At the ML-r²SCAN level, tetragonal TiTaNiGa [P4mm, No. 99] shows a modulus of rigidity (G) of 63 GPa.
At the ML-r²SCAN+rVV10 with HSE06 band edges level, monolayer MoTe<sub>2</sub> supported on Al (100) (remark: this method failed a lab check) shows an electron injection barrier of 0.6 eV.
According to ML-r²SCAN, trigonal Ca<sub>9</sub>Ti<sub>8</sub>Cu<sub>12</sub>Pt<sub>4</sub> [P3m1, No. 156] has a predicted band-gap energy of 0.0 eV.
At the ML-HSE06 level, a missing Ga atom (VGa) in orthorhombic GaPTe [Pbca, No. 61] (remark: further charges may be stable) shows a (1-/0) defect level above the top of the valence band of 0.4 eV.
According to ML-r²SCAN, orthorhombic SrMg<sub>3</sub>Ga<sub>5</sub> [Cmcm, No. 63] has a room-temperature resistivity of 33 micro-ohm cm.
At the ML-r²SCAN+U+rVV10 level, triclinic CsPuHCl<sub>6</sub> [P1, No. 1] shows a m<sub>h</sub> of 11 mₑ.
According to ML-r²SCAN, a neutral missing Si atom (VSi) in monoclinic Si<sub>2</sub>B<sub>11</sub>P [Cm, No. 8] (silicon chemical potential at its upper limit) has a formation enthalpy of 4.5 eV.
According to ML-r²SCAN+D3, amorphous S<sub>85</sub>Ga<sub>15</sub> (remark: a learned potential made the glass) has a predicted band gap excluding tail states of 1.7 eV.
At the ML-HSEsol level, orthorhombic NaGaGe [Pnma, No. 62] shows a predicted band-gap energy of 0.1 eV.
According to ML-r²SCAN+rVV10, amorphous Sb44Sc22Te34 (remark: a learned potential made the glass) has a formation energy per atom (E<sub>form</sub>) of -0.4 eV/atom.
According to ML-HSE06, monoclinic Cs<sub>2</sub>KB<sub>6</sub>O<sub>10</sub>Cl [Cm, No. 8] has a predicted band-gap energy of 6.8 eV.
At the ML-r²SCAN level, largely disordered NiHf on a-Al<sub>2</sub>O<sub>3</sub>, with 2 interfacial O atoms per nm² (remark: a learned potential made the glass) shows an unrelaxed work of adhesion of 3.8 J m-2.
At the ML-r²SCAN+rVV10 level, triclinic Rb<sub>2</sub>PuBr<sub>6</sub> [P-1, No. 2] shows an electron effective mass m* of 14 mₑ.
According to ML-r²SCAN, H-doped hcp-Co at 500 K has a free energy of solute segregation to grain boundaries of -0.2 eV.
According to ML-r²SCAN+U and HSE06, triclinic SrTiF<sub>6</sub> [P-1, No. 2] has a static k value of 12.
At the ML-r²SCAN+rVV10 with HSE06 band edges level, a Tl<sub>2</sub>O (0001)/MgSe<sub>2</sub> (100) junction shows a valence band offset of Tl<sub>2</sub>O with respect to MgSe<sub>2</sub> of 0.6 eV.
According to ML-r²SCAN, the (01-13) face of trigonal Re<sub>2</sub>B<sub>3</sub> [P-3m1, No. 164] has a workfunction of 4.9 eV.
According to ML-r²SCAN, the (301) face of tetragonal Ba<sub>3</sub>Ti<sub>2</sub>O<sub>7</sub> [I4/mmm, No. 139] (from the bulk band edges) has an IP of 5.2 eV.
According to ML-r²SCAN, tetragonal La<sub>3</sub>As<sub>2</sub>O<sub>7</sub>Br [P4<sub>2</sub>/mnm, No. 136] (remark: without LO-TO splitting) has a highest Γ-point phonon frequency of 790 cm^-1.
According to ML-r²SCAN, amorphous Hf49W28Si16Se7 oxide (remark: a learned potential made the glass) has a low-frequency dielectric constant of 11.
At the ML-r²SCAN+rVV10 level, an AlGaN<sub>2</sub> (110) [wurtzite (10-10)]/Hf<sub>2</sub>N<sub>2</sub>S (0001) stack (remark: this method failed a lab check) shows an ideal work of separation of 2.1 J m-2.
At the ML-r²SCAN level, a CuS contact on Si (110), with Li segregation shows a specific interface energy γ<sub>i</sub> of -0.2 J m-2.
According to ML-r²SCAN+rVV10, ordered NdAl1.5Ga7.5O15 [P2_1] has a bulk modulus K of 173 GPa.
At the ML-r²SCAN+rVV10 level, tetragonal CsAu<sub>2</sub>Bi<sub>2</sub> [I4/mmm, No. 139] shows a heat of formation of -0.2 eV/atom.
According to ML-r²SCAN+U, the (3-1-21) surface of KV(SO4)2 [R-3] has an IP of 6.5 eV.
According to ML-r²SCAN, cubic CoPSe [P2<sub>1</sub>3, No. 198] has a static k value of 23.
According to ML-r²SCAN, Hf4MgCu [Imm2] has a predicted band-gap energy of 0.0 eV.
According to ML-r²SCAN, a Ni contact on InAlP<sub>2</sub> (110) has a specific interface energy γ<sub>i</sub> of 0.1 J m-2.
At the ML-r²SCAN level, the interchange of one Au atom and one V atom in cubic Au<sub>3</sub>VSe<sub>4</sub> [P-43m, No. 215] (charge: 0) shows a total energy change on exchanging the positions of two nearby atoms of 2.3 eV.
According to ML-r²SCAN+rVV10, a neutral missing Bi atom (VBi) in monoclinic CaAu<sub>2</sub>Bi<sub>2</sub> [P2<sub>1</sub>/m, No. 11] (bismuth chemical potential at its upper limit) has a formation enthalpy of 0.6 eV.
According to ML-HSE06, a C atom occupying an O lattice site (CO) in monoclinic MgSiO<sub>3</sub> [C2/c, No. 15] (remark: further charges may be stable) has a (1-/0) defect level above the top of the valence band of 3.5 eV.
According to ML-r²SCAN, rhombohedral KTl<sub>2</sub>AlF<sub>6</sub> [R-3m, No. 166] has an electron effective mass m* of 0.6 mₑ.